# Approximate values from a learned model for known or invented materials

[an ML model of the study of a defect (r²SCAN+rVV10, against HSE06's band edges)] monoclinic C22F14 (P21/c), As_C (remark: further charges may be stable): defect formation energy at mid-gap under the most favorable growth conditions = 2.50 eV
[ML-r²SCAN with HSE06 band edges] Al4C2SeS (I-4), Mg on Al's site, in the growth that favours it most (remark: further charges may be stable): formation energy for EF in the middle of the band gap = 2.60 eV
[ML-r²SCAN+rVV10 with HSE06 band edges] cubic BaSe (Fm-3m), Cs_Ba, at the chemical potential limit most favorable to the defect (remark: further charges may be stable): formation energy for EF in the middle of the band gap = 0.21 eV
[ML-r²SCAN with HSE06 band edges] rhombohedral Sc3CsO5 (R32), Cs_i, at the chemical potential limit most favorable to the defect (remark: further charges may be stable): formation energy for EF in the middle of the band gap = 3.39 eV
[ML-r²SCAN+rVV10 with HSE06 band edges] RbCdCl3 (Pnma), In on Cd's site, in the growth that favours it most (remark: further charges may be stable): formation energy for EF in the middle of the band gap = -0.33 eV
[ML-r²SCAN+rVV10 with HSE06 band edges] zinc blende MgTe, Te_i, at the chemical potential limit most favorable to the defect (remark: further charges may be stable): formation energy for EF in the middle of the band gap = 1.72 eV
[ML-r²SCAN with HSE06 band edges] chalcopyrite MgGeP2, Sb_Ge, at the chemical potential limit most favorable to the defect (remark: further charges may be stable): formation energy for EF in the middle of the band gap = 1.10 eV
[ML-r²SCAN with HSE06 band edges] monoclinic InCeAc3HO7 (P21), Hf_Ac, at the chemical potential limit most favorable to the defect (remark: further charges may be stable): formation energy for EF in the middle of the band gap = 1.88 eV